# Predictions of a model fitted to DFT for known or invented materials

Crystal & Space group & Method & Result \\
\hline
Sr4HfSn(CN2)2N4 & P2/m & ML-GGA-PBEsol & formation energy -0.9 eV per atom \\
Sr₂Ca(HSeO₃)₂(SeO₃)₂ & P1̄, triclinic & ML-HSE & electronic permittivity 2.9 \\
film of Au(111) on AlF₃(112̄0) (rhombohedral trifluoride structure) & - & ML-r2SCAN+rVV10 with HSE06 band edges & electron barrier 2.1 eV \\
Ce₃NS₃ & Pnma, orthorhombic & ML-r2SCAN, quasi-harmonic to first order & mean linear thermal expansion at 300 K by r2SCAN 12 10⁻⁶/K \\